Machine-learning estimates, not calculations

ML-predicted HSE06 hybrid DFT run on α-quartz SiO2 (P3_221), As_Si-P_O associate (remark: shallow levels aren't counted) finished: transition level ε(2+/+) measured down from the CBM = 6.21 eV
ML-HSE06 hybrid DFT run on diamond cubic Si (Fd-3m), Se_Si-Fe_i associate (remark: shallow levels aren't counted) finished: transition level ε(+/0) measured from the VBM = 0.76 eV
ML-predicted HSE06 hybrid DFT run on wurtzite BeO (P63mc), C on O's site next to F on O's site (remark: shallow levels aren't counted) finished: transition level ε(0/-) measured from the VBM = 3.98 eV
surrogate HSE06 hybrid DFT run on HfO2 (Pca21), Re on Hf's site next to a vacancy of Hf (remark: shallow levels aren't counted) finished: transition level ε(-/2-) measured down from the CBM = 2.93 eV
surrogate HSE06 hybrid DFT run on hexagonal GaN, Y_Ga-Li_i associate finished: association energy (neutral pair from neutral constituents, positive means attraction) = 0.11 eV
ML-HSE06 hybrid DFT run on zinc blende Si0.5Ge0.5 (F-43m), As_Si-K_i associate, chemically ordered alloy (remark: shallow levels aren't counted) finished: transition level ε(2+/0) measured from the VBM = 0.88 eV
ML-predicted HSE06 hybrid DFT run on 2H-MoS2, beryllium-for-molybdenum substitution neighboring vanadium in an interstitial position (remark: shallow levels aren't counted) finished: transition level ε(0/-) measured from the VBM = 0.41 eV
estimated HSE06 hybrid DFT run on rock salt MgO, Y_Mg-Zr_Mg associate finished: association energy (EF at midgap, positive means attraction) = -0.85 eV
surrogate HSE06 hybrid DFT run on monoclinic ZrO2, Cu_i-Mn_i associate finished: association energy (EF at midgap, positive means attraction) = 0.18 eV
ML-estimated HSE06 hybrid DFT run on rhombohedral LaAlO3 (R-3c), In on La's site next to Na on Al's site (remark: shallow levels aren't counted) finished: transition level ε(-/2-) measured from the VBM = 1.11 eV
ML-predicted HSE06 hybrid DFT run on wurtzite AlN, Mg_Al-Sc_Al associate (remark: shallow levels aren't counted) finished: transition level ε(0/-) measured from the VBM = 0.72 eV
ML-estimated HSE06 hybrid DFT run on InGaZnO4 (P2/m), Ba_In-Si_O associate, chemically ordered alloy finished: association energy (Ba_In^{-} + Si_O^{4+} -> (Ba_In–Si_O)^{3+}, positive means attraction) = 2.32 eV
ML-estimated r2SCAN meta-GGA run on BN (F-43m), Ru_i migration, zinc-blende, q=+3 finished: migration barrier = 2.75 eV
surrogate HSE06 hybrid DFT run on zinc blende InP (F-43m), S_P-Ta_In associate (remark: shallow levels aren't counted) finished: transition level ε(3+/2+) measured from the VBM = 0.36 eV
ML-estimated HSE06 hybrid DFT run on theta-Al2O3, N_O-Zr_Al associate finished: association energy (N_O^{+} + Zr_Al^{+} -> (N_O–Zr_Al)^{2+}, positive means attraction) = -0.64 eV
ML-predicted HSE06 hybrid DFT run on zinc blende ZnS (F-43m), V_Zn-Ni_i associate finished: association energy (EF at the VBM, positive means attraction) = 1.11 eV